Estimates for ideal, clean interfaces

Task: estimate the ML-predicted r2SCAN+rVV10 result for P63/mmc Hf(10-10) on Fm-3m KI(100) (remark: this method failed a lab check: work of separation).
Answer: work of separation 0.7 J/m²

Task: estimate the ML-predicted r2SCAN+rVV10 result for R-3m Ti5Al2C3(0001) on I-42d ZnGeAs2(110) (remark: this method failed a lab check: work of separation).
Answer: work of separation 3.1 J/m²

Task: estimate the ML-predicted r2SCAN+rVV10 result for LiZn(110) (Fd-3m) deposited on LiPb(11-20) (R-3m).
Answer: work of separation 1.4 J/m²

Task: estimate the ML-predicted r2SCAN+rVV10 result for Fm-3m Pt(110) on P4/mmm K2PdCl4(100) (remark: this method failed a lab check: work of separation).
Answer: work of separation 0.9 J/m²

Task: estimate the ML-predicted r2SCAN+rVV10 result for TeO2(101) covered by Pd(001) (remark: this method failed a lab check: a work of adhesion's change between two substrates).
Answer: work of separation 1.1 J/m²

Task: estimate the ML-predicted r2SCAN+rVV10 result for VB2(10-11) (P6/mmm) deposited on Al2O3(0001) (R-3c) (remark: this method failed a lab check: work of separation).
Answer: work of separation 1 J/m²

Task: estimate the ML-predicted r2SCAN+rVV10 result for Mo(111) (Im-3m) deposited on TiW(100) (Fd-3m) [bcc (100)].
Answer: work of separation 4.8 J/m²

Q: What does ML-predicted r2SCAN+rVV10 give for SrTiO3(110) (Pm-3m) deposited on Li2Te(111) (Fm-3m)?
A: The work of separation is 0.6 J/m².

Task: estimate the ML-predicted r2SCAN+rVV10 result for WB2(0001) (P63/mmc) deposited on HfB12(100) (Fm-3m).
Answer: work of separation 5.8 J/m²

Task: estimate the ML-predicted r2SCAN+rVV10 result for P63/mmc Zr(10-10) on Pm-3n Mo3Si(110).
Answer: work of separation 4.6 J/m²

Q: What does ML-predicted r2SCAN+rVV10 give for Im-3m Ta(110) on Ccce AuSn4(001)?
A: The work of separation is 2.9 J/m².

Q: What does ML-predicted r2SCAN+rVV10 give for PdCoO2(01-12) (R-3m) deposited on Mg(0001) (P63/mmc)?
A: The work of separation is 2.5 J/m².